Surrogate-model predictions

At the ML-HSE06 level, Hf_In-Y_Ga in CuAu-type InGaAs₂ (an ordered alloy) shows a complex binding energy (Hf_In (q = +1) + Y_Ga (q = 0) → (Hf_In–Y_Ga) (q = +1), > 0 is attractive) of 0.04 eV.
According to ML-predicted HSE06, Ca_Ga-Y_Ga in IGZO [P2/m] (an ordered alloy) has a complex binding energy (Fermi level in the middle of the gap, > 0 is attractive) of 0.02 eV.
According to estimated HSE06, Sc_Ga-V_O in beta-gallium oxide has a complex binding energy (Sc_Ga (q = 0) + V_O (q = +2) → (Sc_Ga–V_O) (q = +2), > 0 is attractive) of -0.09 eV.
At the surrogate HSE06 level, C_Se-Sr_Zn in zinc-blende ZnSe shows a complex binding energy (C_Se (q = -1) + Sr_Zn (q = 0) → (C_Se–Sr_Zn) (q = -1), > 0 is attractive) of 0.6 eV.
At the surrogate HSE06 level, Mn on In's site next to S on O's site in bixbyite In2O3 [Ia-3] shows a complex binding energy (Mn_In (q = +2) + S_O (q = +4) → (Mn_In–S_O) (q = +6), > 0 is attractive) of -0.33 eV.
According to estimated HSE06, Be on C's site next to interstitial Cr in C [Fd-3m] has a complex binding energy (Be_C (q = -2) + Crᵢ (q = +1) → (Be_C–Crᵢ) (q = -1), > 0 is attractive) of 3.57 eV.
According to ML-predicted HSE06, Ge on C's site next to interstitial F in 4H-SiC [P63mc] has a complex binding energy (Ge_C (q = 0) + Fᵢ (q = -1) → (Ge_C–Fᵢ) (q = -1), > 0 is attractive) of 0.24 eV.
At the surrogate HSE06 level, B on Si's site next to interstitial F in Si2N2O [Cmc21] shows a complex binding energy (neutral defects, > 0 is attractive) of 1.95 eV.
According to ML-predicted HSE06, Ta on Si's site next to interstitial Fe in diamond cubic Si [Fd-3m] has a complex binding energy (neutral defects, > 0 is attractive) of 0.43 eV.
At the surrogate HSE06 level, As on In's site next to Cd on In's site in zinc-blende InP [F-43m] shows a complex binding energy (As_In (q = +1) + Cd_In (q = -1) → (As_In–Cd_In) (q = 0), > 0 is attractive) of 0.37 eV.
At the estimated HSE06 level, Ca_Zn-Coᵢ in sphalerite zinc telluride shows a complex binding energy (Fermi level in the middle of the gap, > 0 is attractive) of 0.17 eV.
According to ML-predicted HSE06, Y on Al's site next to Zn on Al's site in wurtzite AlN [P63mc] has a complex binding energy (Y_Al (q = 0) + Zn_Al (q = +1) → (Y_Al–Zn_Al) (q = +1), > 0 is attractive) of 0.23 eV.
At the ML-estimated HSE06 level, Sn_Hf-Y_Hf in hafnium silicate [I4₁/amd] shows a complex binding energy (Fermi level in the middle of the gap, > 0 is attractive) of 0.02 eV.
At the ML-HSE06 level, Niᵢ-Oᵢ in zinc-blende SiGe (an ordered alloy) shows a complex binding energy (Fermi level in the middle of the gap, > 0 is attractive) of 0.37 eV.
At the ML-HSE06 level, Cl_O-Sr_Al in theta-alumina [C2/m] shows a complex binding energy (Cl_O (q = +1) + Sr_Al (q = +1) → (Cl_O–Sr_Al) (q = +2), > 0 is attractive) of 0.45 eV.
At the estimated HSE06 level, Ba on the W site paired with interstitial vanadium in 2H-tungsten disulfide shows a complex binding energy (Ba_W (q = -2) + vanadiumᵢ (q = +2) → (Ba_W–vanadiumᵢ) (q = 0), > 0 is attractive) of 2 eV.
At the ML-predicted HSE06 level, Re on Hf's site next to interstitial F in HfO2 [Pca21] shows a complex binding energy (Re_Hf (q = +1) + Fᵢ (q = -1) → (Re_Hf–Fᵢ) (q = 0), > 0 is attractive) of 0.29 eV.
According to ML-estimated HSE06, Zn_Ge-Nᵢ in α-germanium has a complex binding energy (Zn_Ge (q = -2) + Nᵢ (q = +1) → (Zn_Ge–Nᵢ) (q = -1), > 0 is attractive) of 1.08 eV.
At the ML-estimated HSE06 level, C_O-Cuᵢ in α-quartz germanium dioxide [P3₁21] shows a complex binding energy (C_O (q = +2) + Cuᵢ (q = +2) → (C_O–Cuᵢ) (q = +4), > 0 is attractive) of -1.46 eV.
At the surrogate HSE06 level, B_Sn-Y_Sn in tetragonal tin monoxide shows a complex binding energy (neutral defects, > 0 is attractive) of 0.76 eV.
According to ML-HSE06, Ca_Hf-Ga_Hf in HZO [Pc] (an ordered alloy) has a complex binding energy (Ca_Hf (q = 0) + Ga_Hf (q = +1) → (Ca_Hf–Ga_Hf) (q = +1), > 0 is attractive) of 1.16 eV.
At the ML-HSE06 level, As on Si's site next to B on Si's site in α-quartz SiO2 [P3221] shows a complex binding energy (As_Si (q = -1) + B_Si (q = -1) → (As_Si–B_Si) (q = -2), > 0 is attractive) of -0.58 eV.
At the ML-HSE06 level, Niᵢ-Oᵢ in zinc-blende ZnS shows a complex binding energy (Niᵢ (q = +1) + Oᵢ (q = 0) → (Niᵢ–Oᵢ) (q = +1), > 0 is attractive) of 0.51 eV.
At the estimated HSE06 level, La_Ga-Nb_Ga in ZB gallium arsenide shows a complex binding energy (neutral defects, > 0 is attractive) of 0.13 eV.
According to surrogate HSE06, Nb_Al-Sc_Al in zinc-blende aluminum arsenide [F4̄3m] has a complex binding energy (Fermi level at the conduction band minimum, > 0 is attractive) of 0.13 eV.
According to estimated HSE06, Al_Si-Ti_Si in zircon-type ZrSiO₄ has a complex binding energy (Al_Si (q = -1) + Ti_Si (q = -1) → (Al_Si–Ti_Si) (q = -2), > 0 is attractive) of -0.3 eV.
According to estimated HSE06, Fᵢ-Liᵢ in B4 zinc oxide has a complex binding energy (Fᵢ (q = 0) + Liᵢ (q = +1) → (Fᵢ–Liᵢ) (q = +1), > 0 is attractive) of 0.39 eV.
At the surrogate HSE06 level, As on O's site next to Li on Mg's site in MgO [Fm-3m] shows a complex binding energy (As_O (q = 0) + Li_Mg (q = -1) → (As_O–Li_Mg) (q = -1), > 0 is attractive) of 0.47 eV.
According to ML-predicted HSE06, Te_N-Nᵢ in wurtzite gallium nitride [P6₃mc] has a complex binding energy (Fermi level at the valence band maximum, > 0 is attractive) of -0.82 eV.
At the ML-estimated HSE06 level, B on Si's site next to a vacancy of Si in β-Si3N4 [P63/m] shows a complex binding energy (B_Si (q = 0) + V_Si (q = 0) + h⁺ → (B_Si–V_Si) (q = +1), > 0 is attractive) of 1.69 eV.
At the ML-predicted HSE06 level, Ge_Ga-N_P in zinc-blende gallium phosphide shows a complex binding energy (Ge_Ga (q = +1) + N_P (q = 0) + 2 e⁻ → (Ge_Ga–N_P) (q = -1), > 0 is attractive) of 0.41 eV.
According to estimated HSE06, C_Ti-Hᵢ in anatase titanium dioxide has a complex binding energy (C_Ti (q = +1) + Hᵢ (q = +1) → (C_Ti–Hᵢ) (q = +2), > 0 is attractive) of 0.72 eV.